# Neural-network predictions for real and hypothetical materials (not first-principles results)

1. orthorhombic Ca<sub>8</sub>ZnIn<sub>3</sub> in Cmc2<sub>1</sub>: ML-r²SCAN plasma frequency along the direction where it is lowest 1.3 eV
2. tetragonal NaSr<sub>2</sub>Ni<sub>4</sub>Al<sub>2</sub>Si<sub>2</sub> in P4/mmm: ML-r²SCAN modulus of elasticity in tension 65 GPa
3. tetragonal NbCu<sub>3</sub>Be<sub>2</sub> in P4/mmm: ML-r²SCAN interband part of Im ε(ω) at a photon energy of 1.5 eV 14
4. tetragonal YPS<sub>4</sub> in I4<sub>1</sub>/acd: ML-r²SCAN lattice vibrational free energy at 600 K -107 meV per atom
5. KHf2InGa4C2O16 in Pnma: ML-r2SCAN shifted to the HSE06 gap Abbe number (ν<sub>d</sub>) 52
6. CaGa2Te2Se2 in Cccm: ML-r2SCAN and r2SCAN+rVV10 largest ω<sub>LO</sub> among the polar modes 270 1/cm
7. P63/mmc Mg(0001) on Pm-3m ScPd3(110), fit 3: ML-r2SCAN+rVV10 shortest interatomic distance across the interface 2.5 Å
8. La2ZnGaC2 in Cm: ML-r²SCAN volume per atom 21 Å³ per atom
9. orthorhombic Sr<sub>3</sub>Ir<sub>3</sub>Al<sub>8</sub> in Immm: ML-r²SCAN C<sub>abs</sub>/V of a small sphere in water (700–1350 nm) 6.7 μm²/μm³
10. Ag(111) on Ti-ended Ti5Si3(10−11) (Mn5Si3 structure): ML-r2SCAN+rVV10 (remark: this method failed a lab check) work of adhesion W<sub>ad</sub> (at most 2γ_metal) 2.4 J/m^2
11. triclinic Ba<sub>5</sub>Te<sub>7</sub> in P-1: ML-r2SCAN+rVV10 bulk-to-shear modulus ratio 2.5
12. rhombohedral CsAg<sub>2</sub>VCl<sub>6</sub> in R-3: ML-r2SCAN+U+rVV10 shifted to the HSE06 gap refractive index along the c axis at 589 nm 1.8